Ti5SnSb2 in I4/mcm, No. 140 / ML-r2SCAN / elastic constant (C66) 78.8 GPa
Sr2Zn3AuGe4 in P-4m2, No. 115 / ML-r2SCAN / elastic constant (C66) 30.8 GPa
MnSnRuO6 in P42nm / ML-r2SCAN+U / elastic constant (C66) 216.3 GPa
Y4AsSe2F in P2/m, No. 10 / ML-r2SCAN / elastic constant (C66) 46.8 GPa
LaMg9Ag3 in C2/m, No. 12 / ML-r2SCAN / elastic constant (C66) 24.8 GPa
Ac4HoInTeS in I4/mmm / ML-r2SCAN+rVV10 / elastic constant (C66) 29.5 GPa
Li3CoSiO5 in Pna21, No. 33 / ML-r2SCAN / elastic constant (C66) 44.3 GPa
Zr4Au2In4Sn in P2/m, No. 10 / ML-r2SCAN / elastic constant (C66) 57.0 GPa
Ta5Mo4In in P4/mmm, No. 123 / ML-r2SCAN / elastic constant (C66) 72.6 GPa
La2ScAu3Ge4 in P-4m2, No. 115 / ML-r2SCAN / elastic constant (C66) 41.4 GPa
YInSnAg in P4mm, No. 99 / ML-r2SCAN / elastic constant (C66) 38.9 GPa
Zr5Cu4Ga in P4/mmm, No. 123 / ML-r2SCAN / elastic constant (C66) 47.3 GPa